Surrogate-model predictions for possibly hypothetical materials (not calculations):

ML-r2SCAN run on Cu₅As₂ (space group P6₃cm) finished: formation enthalpy = 0.04 eV/atom
ML-r2SCAN run on Rb₄RuF₆ (space group R3̄c) finished: electron effective mass = 1.79 m₀
ML-r2SCAN run on NaAuHfO₃ (space group P2₁/m) finished: estimated band gap = 2.23 eV
ML-r2SCAN+D3 run on glassy Sb₁₈Ga₁₆Se₆₆ (remark: a learned potential made the glass) finished: form. energy = -0.30 eV/atom
ML-HSE06 with spin-orbit coupling where it matters run on Bi₂Sb₂O₃Se₃ (space group R3m) finished: electron effective mass = 0.275 m₀
ML-r2SCAN run on La₁₁Ag₄In₉ (space group Cmmm) finished: K_0 = 52 GPa
ML-r2SCAN+rVV10 run on film of Nb(110) on ReB₂(112̄0) (rhenium diboride structure) (remark: this method failed a lab check) finished: work of separation = 5.51 J m⁻²
an ML model of a dielectric-dependent hybrid with spin–orbit coupling run on β-Al₀.₅In₀.₅GaO₃/β-In₀.₂₅Ga₁.₇₅O₃ heterojunction on β-Al₁.₂₅Ga₀.₇₅O₃(010) (remark: this method failed a lab check) finished: valence band lineup (β-Al₀.₅In₀.₅GaO₃ measured from β-In₀.₂₅Ga₁.₇₅O₃) = 0.28 eV